Surrogate-model predictions

The Te_O substitutional defect as a nearest neighbour of an interstitial Na atom in wurtzite ZnO was studied in ML-HSE06, where its Fermi-level-dependent binding energy at the valence band's top equals -0.38 eV.
Within ML-HSE06, Zr occupying one La site immediately neighbouring the Sc_La substitutional defect in rhombohedral LaAlO3 (R-3c) is found to have a binding energy associated with Sc_La(0) + Zr_La(+1) → Sc_La–Zr_La(+1) of 0.13 eV.
Germanium replacing a gallium atom next to an extra, interstitial gallium atom in β-Ga2O3 was studied in ML-predicted HSE06, where its pair binding energy (Ge_Ga(+1) + Ga_i(+1) → Ge_Ga–Ga_i(+2)) equals -0.15 eV.
A complex of iron substituting for hafnium and substitutional gallium on the hafnium sublattice in Hf0.5Zr0.5O2 in hafnia's polar orthorhombic form, with Hf and Zr in alternate (001) planes was studied in ML-estimated HSE06, where its fixed-charge binding energy for Fe_Hf(-1) + Ga_Hf(-1) → Fe_Hf–Ga_Hf(-2) equals -0.05 eV.
Within ML-HSE06, the Mg_C-F_i pair in diamond is found to have an energy released by the reaction Mg_C(-1) + F_i(-1) → Mg_C–F_i(-2) of 0.91 eV.
The Be_Ti-Sb_Ti pair in rutile TiO2 was studied in surrogate HSE06, where its neutral-state association energy equals 2.56 eV.
Within ML-HSE06, Ni at an interstitial site directly beside Ag at a site normally held by Ge in germanium is found to have a binding energy when E_F lies at the valence band's top of 0.79 eV.
Substitutional Al on the Si sublattice next to As on the Si site in hafnon, HfSiO4 was studied in estimated HSE06, where its binding energy with pair and constituents neutral equals 5.04 eV.
A vanadium interstitial defect complexed with fluorine replacing oxygen in orthorhombic Si₂N₂O (Cmc2₁) was studied in surrogate DFT-HSE06, where its binding energy (positive if they attract) (F_O(+1) + vanadium_i(+2) → F_O–vanadium_i(+3)) equals -1.18 eV.
Within ML-HSE06, Ta on W's site next to Zn on W's site in 2H-WSe2 is found to have a neutral binding energy of 0.44 eV.
A Li atom occupying a Mg site paired with a Be interstitial in rock-salt MgO was studied in ML-estimated HSE06, where its binding energy (positive if they attract) (Li_Mg(-1) + Be_i(+2) → Li_Mg–Be_i(+1)) equals 1.67 eV.
S at a site normally held by N and F at a site normally held by N on neighbouring sites in wurtzite GaN was studied in ML-HSE06, where its binding energy (attraction positive) for F_N(+2) + S_N(+1) → F_N–S_N(+3) equals -0.79 eV.
A complex of Ga in place of one P atom and Mg on the In site in zinc-blende InP (F-43m) was studied in ML-estimated HSE06, where its complex binding energy, Ga_P(-1) + Mg_In(-1) → Ga_P–Mg_In(-2) equals -0.27 eV.
Within ML-predicted HSE06, the nearest-neighbour pair of the Cl interstitial and H at an interstitial site in 4H-SiC is found to have a binding energy (Fermi level at the valence band's top) of 0.27 eV.
Within surrogate HSE06, B in place of one Al atom paired with Nb in place of one Al atom in wurtzite AlN is found to have an energy gain upon B_Al(0) + Nb_Al(0) → B_Al–Nb_Al(0) of 0.41 eV.
Within ML-predicted HSE06, N replacing an O atom next to Zr replacing a Ga atom in InGaZnO4 (P2/m) (an ordered alloy) is found to have a binding energy (positive if they attract) (N_O(+4) + Zr_Ga(+1) → N_O–Zr_Ga(+5)) of -1.85 eV.
Within ML-HSE06, Mo on Hf's site next to interstitial Ni in monoclinic HfO2 is found to have a stabilization energy of the pair in Mo_Hf(-1) + Ni_i(-1) → Mo_Hf–Ni_i(-2) of 0.77 eV.
Within estimated HSE06, an interstitial Cr atom as a nearest neighbour of a single Ge atom replacing Si in α-quartz SiO2 is found to have a binding energy when E_F lies at the valence band's top of 0.11 eV.
Within ML-HSE06, In substituting for Ga paired with a single Ti atom replacing Ga at nearest-neighbour distance in zinc-blende GaAs (F-43m) is found to have a binding energy (positive if they attract) (In_Ga(0) + Ti_Ga(0) → In_Ga–Ti_Ga(0)) of 0.02 eV.
La substituting for Sr beside substitutional I on the O sublattice in antiferrodistortive SrTiO3 was studied in surrogate HSE06, where its energy gain upon I_O(+3) + La_Sr(+1) → I_O–La_Sr(+4) equals -0.18 eV.
Within ML-HSE06, S in place of one Si atom next to a Mn interstitial in silicon is found to have a binding energy for S_Si(0) + Mn_i(0) → S_Si–Mn_i(0) of 1.5 eV.
An interstitial H atom and a single Ti atom replacing Al on neighbouring sites in θ-Al2O3 (C2/m) was studied in surrogate HSE06, where its binding energy (attraction positive) for Ti_Al(0) + H_i(+1) → Ti_Al–H_i(+1) equals 0.1 eV.
The Na_Zr-Fe_i complex in monoclinic ZrO2 (P21/c) was studied in ML-estimated HSE06, where its stabilization energy of the pair in Na_Zr(-3) + Fe_i(+1) → Na_Zr–Fe_i(-2) equals 1.27 eV.
The first-neighbour pair formed by the Zr-on-B substitution and the Ta_B substitutional defect in zinc-blende BAs was studied in ML-HSE06, where its binding energy (positive if they attract) (Ta_B(+2) + Zr_B(+1) → Ta_B–Zr_B(+3)) equals -0.55 eV.
Within ML-predicted HSE06, interstitial Cu with the Ge monovacancy as its nearest neighbour in quartz-type GeO2 is found to have a binding energy (positive if they attract) (v_Ge(-4) + Cu_i(+1) → v_Ge–Cu_i(-3)) of 4.73 eV.
Within ML-predicted HSE06, N at an interstitial site and a single Sc atom replacing Ce side by side in ceria (CeO2) is found to have an association energy for Sc_Ce(-1) + N_i(+1) → Sc_Ce–N_i(0) of 0.96 eV.
Within estimated HSE06, Fe on Sn's site next to Hf on Sn's site in rutile SnO2 is found to have a defect-pair binding energy for Fe_Sn(0) + Hf_Sn(0) → Fe_Sn–Hf_Sn(0) of 0.17 eV.
Within estimated HSE06, an interstitial C atom as a nearest neighbour of one Ba atom in place of a host Y atom in cubic Y2O3 (Ia-3) is found to have a reaction energy gain for Ba_Y(-1) + C_i(+2) → Ba_Y–C_i(+1) of 1.03 eV.
Within ML-HSE06, Zr on the La site beside Lu in place of one La atom in hexagonal La2O3 is found to have an equilibrium binding energy at mid-gap of 0.21 eV.
As occupying one Si site and interstitial C on neighbouring sites in zinc-blende SiGe (F-43m) (an ordered alloy) was studied in ML-estimated HSE06, where its neutral-state association energy equals 0.82 eV.
Within ML-HSE06, a nearest-neighbor pair of F on the O site and C replacing an O atom in cubic Sc2O3 (Ia-3) is found to have a binding energy of the pair in charge state +7 of -1.43 eV.
Within ML-estimated HSE06, carbon substituting for zirconium paired with a Sr_Zr substitution in zircon-type ZrSiO4 is found to have an energy gain upon C_Zr(-2) + Sr_Zr(-2) → C_Zr–Sr_Zr(-4) of -0.45 eV.